NpZrBTe$_6$As (P$\bar{1}$) by ML-HSE06 => predicted E$_{gap}$ 0.7 eV